Estimated by a model fitted to DFT

Crystal; Theory; Remark; Work of separation [J/m²]
cubic TbHg (100) grown on hexagonal Ru (0001); ML-r2SCAN+rVV10; -; 3.82
P63/m Si3N4(10-10) on Cmc21 BaZnF4(110); ML-r2SCAN+rVV10; -; 1.69
orthorhombic LaAsTe (101) grown on cubic CuI (100); ML-r2SCAN+rVV10; -; 0.56
cubic BaMoO3 (100) grown on hexagonal Ru2B3 (10-12); ML-r2SCAN+rVV10; -; 2.53
tetragonal Ni2B (101) grown on tetragonal Bi2OS2 (001); ML-r2SCAN+rVV10; this method failed a lab check: work of separation; 1.36
hexagonal ZrB2 (10-11) grown on trigonal CaI2 (0001); ML-r2SCAN+rVV10; this method failed a lab check: work of separation; 0.35
PbFCl-type NdSF (001) grown on perovskite PrScO3 (100); ML-r2SCAN+rVV10; -; 1.03
tetragonal ZnGeP2 (110) grown on rock-salt MgO (100); ML-r2SCAN+rVV10; -; 0.38